Estimated by a model fitted to DFT

{"formula": "orthorhombic copper monotelluride (001) on orthorhombic Hf3AlN(001)", "xc": "ML-estimated r2SCAN+rVV10", "W_sep [J/m2]": 1.69}
{"formula": "rock salt-type tantalum nitride (001)–platinum(111) interface", "xc": "ML-estimated r2SCAN+rVV10", "remark": "this method has passed no lab check, and failed one on pairs that react", "W_sep [J/m2]": 4.34}
{"formula": "P63/mmc AuSn(10-11) on I-4 BAsO4(100)", "xc": "ML-estimated r2SCAN+rVV10", "remark": "this method failed a lab check: work of separation", "W_sep [J/m2]": 0.54}
{"formula": "orthorhombic barium zinc oxysulfide (010) on tetragonal barium titanate (100)", "xc": "ML-estimated r2SCAN+rVV10", "W_sep [J/m2]": 0.63}
{"formula": "L12 NbIr3(110) on D022 NbGa3(001)", "xc": "ML-estimated r2SCAN+rVV10", "W_sep [J/m2]": 4.69}
{"formula": "MoSi-terminated trimolybdenum silicide (001)–niobium(110) interface", "xc": "ML-estimated r2SCAN+rVV10", "remark": "this method has passed no lab check, and failed one on pairs that react", "W_sep [J/m2]": 4.51}
{"formula": "cubic germanium(100) on α-BaCu2S2(100)", "xc": "ML-estimated r2SCAN+rVV10", "W_sep [J/m2]": 1.61}
{"formula": "trigonal dititanium oxide (01-11) on bcc molybdenum(110)", "xc": "ML-estimated r2SCAN+rVV10", "W_sep [J/m2]": 3.86}
{"formula": "1T-PdTe2(0001) on hexagonal CaAgP(10-10)", "xc": "ML-estimated r2SCAN+rVV10", "remark": "this method failed a lab check: work of separation", "W_sep [J/m2]": 1.34}
{"formula": "Pbam Ti9Se2(010) on I4/mmm SrGa4(103)", "xc": "ML-estimated r2SCAN+rVV10", "W_sep [J/m2]": 1.55}
{"formula": "hexagonal Hf5Si3(0001) on cubic zinc selenide (111)A", "xc": "ML-estimated r2SCAN+rVV10", "remark": "this method failed a lab check: work of separation", "W_sep [J/m2]": 2.48}
{"formula": "Pnma Sb2S3(100) on Fm-3m Mg2Si(111)", "xc": "ML-estimated r2SCAN+rVV10", "W_sep [J/m2]": 0.53}